{"formula": "hexagonal niobium digermanide (10-10) contact on cubic zinc aluminate (100)", "xc": "ML-r2SCAN+rVV10 with HSE06 band edges", "remark": "this method failed a lab check", "electron barrier [eV]": 2.35}